Estimates for ideal, clean interfaces

1. ε-GaSe(0001)/RbHoO2(10-11): ML-estimated r²SCAN+rVV10 ideal work of separation (W_sep) 0.26 J m⁻²
2. Fm-3m Rh(111) on Pm-3m CuAu3(100): ML-estimated r²SCAN+rVV10 ideal work of separation (W_sep) 3.56 J m⁻²
3. BaZrO3(110)/Li2O(111): ML-estimated r²SCAN+rVV10 ideal work of separation (W_sep) 0.48 J m⁻²
4. BaBiO3(111)/CuInTe2(110): ML-estimated r²SCAN+rVV10 ideal work of separation (W_sep) 1.13 J m⁻²